Neural-network predictions for possibly hypothetical materials.

ML-DFT (r2SCAN) run on amorphous Si76Ge24 oxide (remark: a learned potential made the glass) finished: DC dielectric constant = 4.17